According to ML-r²SCAN+rVV10, La₅Sn₂Sb₂ (space group Cmce, no. 64) has a Drude plasma energy ħΩ_p of 1.58 eV.

At the ML-r²SCAN+rVV10 level, the La(001)/ZnF₂(110) interface (remark: this method failed a lab check) shows an interface separation energy of 2.17 J/m².

At the ML-r²SCAN+rVV10 level, Rb₄GdNp₃US₁₂ (space group P1̄, no. 2) shows an electron effective mass of 9.9 m0.

According to ML-r²SCAN+rVV10, a-H-B-Si (36 at.% B and 14 at.% Si, balance H, 1.787 g/cc) (remark: a learned potential made the glass) has a formation energy per atom (E_form) of 0.06 eV atom⁻¹.

According to ML-r²SCAN+rVV10, monolayer ZrS3 on Al(111) has a rigid work of separation of 0.42 J/m².

At the ML-r²SCAN+U and HSE06 level, AgMnO₂ (space group C2/m, no. 12) shows a static dielectric constant ε0 of 10.0.

According to ML-r²SCAN+rVV10 with HSE06 band edges, cubic SrF₂(110) on trigonal CaMg₂Sb₂(0001), fit 2 has a valence band step from CaMg₂Sb₂ to SrF₂ of -6.76 eV.

At the ML-r²SCAN with HSE06's shift level, W–Zn metallic glass (60 at.% W and 40 at.% Zn) (remark: a learned potential made the glass; this method failed a lab check) shows an estimated Tauc bandgap Eg of 2.72 eV.

According to ML-r²SCAN, the crystalline CuIr–amorphous Al₂O₃ interface (remark: a learned potential made the glass; this method failed a lab check) has a metal gate effective work function of 5.10 eV.

At the ML-r²SCAN+rVV10 level, AcICl₃ (space group P1̄, no. 2) shows an effective mass (holes) of 3.3 m0.

According to ML-HSE06+SOC, the SiGe (3.125% Ge)/Si heterojunction on a (001) Ge substrate (remark: this method failed a lab check) has a valence band step from Si to Si₀.₉₆₈₇₅Ge₀.₀₃₁₂₅ of 0.01 eV.

At the ML-r²SCAN level, NaCo4Ag3Ge2S12 (space group P21) (temperature: 300) shows a r2SCAN-BTE orientationally averaged lattice thermal conductivity at 300 K in the isotopically pure limit of 1.16 W/(m·K).

According to ML-r²SCAN+U, the (101̄0) surface of WO₃ (space group P31c, no. 159) has an ionisation energy of 8.59 eV.

At the ML-r²SCAN level, Mg₈In₄AgRu₃ (space group Immm, no. 71) shows a bulk resistivity at room temperature of 28.1 μΩ cm.

At the ML-TASK level, Zn2GeSiN4 (space group I-42m) shows an estimated E_gap of 3.21 eV.

At the ML-r²SCAN level, Ac4Lu2Zn3Si3Ge6 (space group C2/m) shows an incompressibility of 76 GPa.